Estimated by a model fitted to DFT

surrogate HSE06 run on monoclinic Ga₂O₃, molybdenum-nitrogen pair (Mo_Ga–N_O) finished: binding energy Eb for Mo_Ga (q = +2) + N_O (q = 0) -> (Mo_Ga–N_O) (q = +2) (positive = bound) = 1.14 eV
estimated HSE06 run on wurtzite ZnO (P6₃mc), lithium-iron pair (Li_Zn–Feᵢ) (remark: shallow levels aren't counted) finished: charge-state transition level (+1/+2) referenced to the VBM = 0.97 eV
estimated HSE06 run on monoclinic ZrO2 (P21/c), W on Zr's site next to Y on Zr's site finished: binding energy Eb for W_Zr (q = +2) + Y_Zr (q = -1) -> (W_Zr–Y_Zr) (q = +1) (positive = bound) = 0.58 eV
ML-r²SCAN run on polar orthorhombic HfO₂, Nᵢ migration, q=-3 finished: migration barrier = 1.3 eV
surrogate HSE06 run on zinc-blende ZnSe (F4̄3m), carbon-titanium pair (C_Zn–Ti_Zn) (remark: shallow levels aren't counted) finished: charge-state transition level (-1/0) referenced to the VBM = 2.15 eV
ML-predicted HSE06 run on bixbyite In2O3 (Ia-3), Be on In's site next to Fe on In's site (remark: shallow levels aren't counted) finished: charge-state transition level (-1/0) referenced to the VBM = 1.4 eV
ML-HSE06 run on 4H-SiC, beryllium-nitrogen pair (Be_Si–Nᵢ) (remark: shallow levels aren't counted) finished: charge-state transition level (+1/+2) referenced to the VBM = 0.13 eV
estimated HSE06 run on 2H-WSe₂ (P6₃/mmc), boron-rhenium pair (B_W–Re_W) finished: binding energy Eb for neutral defects (positive = bound) = 1.3 eV
estimated HSE06 run on InGaZnO₄ (P2/m), vacancy-sodium pair (V_O–Naᵢ), ordered arrangement of the alloy atoms finished: binding energy Eb for V_O (q = +2) + Naᵢ (q = +1) -> (V_O–Naᵢ) (q = +3) (positive = bound) = -0.52 eV
surrogate HSE06 run on zinc-blende GaAs (F-43m), Ba on Ga's site next to Y on Ga's site finished: binding energy Eb for Ba_Ga (q = +1) + Y_Ga (q = 0) -> (Ba_Ga–Y_Ga) (q = +1) (positive = bound) = 0.12 eV
estimated HSE06 run on α-Al₂O₃, gallium-tantalum pair (Ga_Al–Ta_Al) finished: binding energy Eb for neutral defects (positive = bound) = 0.23 eV
surrogate HSE06 run on garnet Y₃Al₅O₁₂, Brᵢ migration, q=+3 finished: migration barrier = 1.45 eV
ML-estimated HSE06 run on c-Si, complex of a chlorine interstitial defect and a vanadium interstitial defect finished: binding energy Eb for neutral defects (positive = bound) = 1.41 eV
ML-HSE06 run on diamond-cubic Ge (Fd-3m), Se on Ge's site next to interstitial Na finished: binding energy Eb for Se_Ge (q = +2) + Naᵢ (q = +1) -> (Se_Ge–Naᵢ) (q = +3) (positive = bound) = -0.55 eV
surrogate HSE06 run on beta-Si₃N₄, silicon-manganese pair (Si_N–Mnᵢ) finished: binding energy Eb for EF at the VBM (positive = bound) = -0.45 eV
surrogate HSE06 run on 2H-AlN, tin-vacancy pair (Sn_Al–V_Al) finished: binding energy Eb for Sn_Al (q = +1) + V_Al (q = -2) -> (Sn_Al–V_Al) (q = -1) (positive = bound) = 1.41 eV
ML-estimated HSE06 run on diamond-cubic C, Seᵢ migration, q=0 finished: migration barrier = 5.45 eV
surrogate HSE06 run on 2H-WS₂ (P6₃/mmc), oxygen-tungsten pair (O_S–Wᵢ) finished: binding energy Eb for neutral defects (positive = bound) = 0.37 eV
surrogate HSE06 run on α-GaN, yttrium-nickel pair (Y_Ga–Niᵢ) finished: binding energy Eb for Y_Ga (q = 0) + Niᵢ (q = +2) -> (Y_Ga–Niᵢ) (q = +2) (positive = bound) = 0.21 eV
ML-estimated HSE06 run on zircon (ZrSiO₄), beryllium-vacancy pair (Be_Zr–V_Si) finished: binding energy Eb for Be_Zr (q = -2) + V_Si (q = 0) -> (Be_Zr–V_Si) (q = -2) (positive = bound) = 0.8 eV
surrogate HSE06 run on ordered Hf₀.₅Zr₀.₅O₂ (Pc), magnesium-tungsten pair (Mg_Zr–W_Hf), ordered arrangement of the alloy atoms (remark: shallow levels aren't counted) finished: charge-state transition level (-1/0) referenced to the VBM = 3.44 eV
estimated r²SCAN run on ZnTe (F-43m), In migration by the interstitial mechanism, zinc-blende, charge +1 finished: migration barrier = 1.02 eV
ML-estimated HSE06 run on cubic BAs, tantalum-hydrogen pair (Ta_B–Hᵢ) (remark: shallow levels aren't counted) finished: charge-state transition level (-1/0) referenced to the VBM = 1.82 eV
ML-predicted HSE06 run on c-BN, fluorine-germanium pair (F_N–Ge_B) (remark: shallow levels aren't counted) finished: charge-state transition level (-3/-2) referenced to the VBM = 5.74 eV